Estimates only: a machine-learned model predicted what each named method would give, and no value below is a calculation or measurement. Some random noise has been added.

Going by estimated r2SCAN, the interface segregation energy (lowest-energy interface site minus semiconductor bulk site) for an interstitial Ti atom at the interface between Yb (fcc) and Si(001) (remark: an idealized interface) should be -0.5 eV.
According to estimated r2SCAN, the bulk-to-interface segregation energy for the F_i defect located at the Si(110)/Hf2Au boundary (remark: an idealized interface) equals about -1.82 eV.
With estimated HSE06, the cluster binding energy (isolated neutral vacancy and dopants minus the neutral cluster) for a cluster of one S and two Ge substituted next to a vacancy in silicon is 3.9 eV.
According to estimated HSE06, the complex binding energy (sum of the two neutral formation energies minus that of the neutral pair) for a single Pd interstitial and Co on a host lattice site side by side in C equals 4.4 eV.
Applied to Be on the Si sublattice at an interface site in the Y5Sn3 (relaxed from COD 1527516)/Si(001) stack (remark: an idealized interface), estimated r2SCAN gives the segregation energy (final minus initial energy as the dopant leaves the semiconductor interior for the best interface site) as -1.7 eV.
Estimated pair binding energy (neutral charge states, negative if unbound) for SiGe with substitutional H on the Si site sitting right next to Pd substituting for Si (estimated HSE06): 1.6 eV.
[estimated r2SCAN] The bulk-to-interface segregation energy for P substituting for Si at the boundary between SiGe(001) and a film of amorphous Nb0.9Ti0.1O2.45 (remark: an idealized interface; a learned potential made the glass) is about -0.5 eV.
Question: For the Ti(0001)/Ga-ended 211 MAX-type Ti2GaC(0001) interface after the addition of 0.14 ML of Mn (remark: this method has passed no lab check, and failed one on pairs that react), what is the relaxed separation work in estimated r2SCAN+rVV10? Answer: about 4.1 J/m².
Note that the estimated HSE06 defect-pair binding energy (all species neutral, positive for attraction) for the B_Zn substitutional defect next to the Zn vacancy in crystalline InGaZnO4, with Ga and Zn ordered in rows is 2.6 eV.
Estimated work of separation (relaxed, with the impurity staying on whichever surface gives the lower energy) for the Al(111)/Hf-ended HfB2(0001) (aluminium diboride structure) boundary decorated with Cr at a coverage of 1/4 ML (remark: not checked against measurements) (estimated r2SCAN): about 3.5 J/m2.
For a system consisting of the interface between Cu(111) and LiNbO3(11-20) (lithium niobate structure) containing B at an areal density of 8.6 nm^-2 (remark: not checked against measurements), the estimated r2SCAN work of separation after relaxation is about 1.3 J/m².
With exchange and correlation described by estimated HSE06, the neutral-state binding energy for GaAs (F-43m) containing Ni at an interstitial site and an interstitial Pd atom as nearest neighbours is about 0.7 eV.
The estimated HSE06 functional places the association energy (energy released on pairing, with all species neutral) for a complex of a substitutional Li atom and the Ti_i defect at nearest-neighbour separation in Si at 2.6 eV.
The short answer is that the estimated r2SCAN work of separation (relaxed, with the impurity staying on whichever surface gives the lower energy) for Na(110) deposited over H at an areal density of 7.0 nm^-2 on B-ended aluminium diboride-type TiB2(0001) (remark: not checked against measurements) is about 1.5 J/m².
For a pair of adjacent defects in Ge (Fd-3m) comprising one Cd atom in place of a host Ge atom and Au on a host lattice site, the defect binding energy (pair and separate parts all uncharged, positive means bound) expected from estimated HSE06 is 0.7 eV.
The relaxed separation work obtained with estimated r2SCAN for TiAl(101) deposited over 12.7 atoms of F per square nanometre on TaN-ended ε-Fe2N-type Ta2N(11-21) (remark: not checked against measurements) is about 1.0 J/m2.
Estimated association energy (energy released on pairing, with all species neutral) for the Fe_i defect and Br substituting for O on neighbouring sites in rutile TiO2 (estimated HSE06): -0.7 eV.
Next is the 1NN complex of the Ni-on-Al substitution with the Ag interstitial in rhombohedral LaAlO3, where estimated HSE06 puts the defect-pair binding energy (all species neutral, positive for attraction) at 1.54 eV.
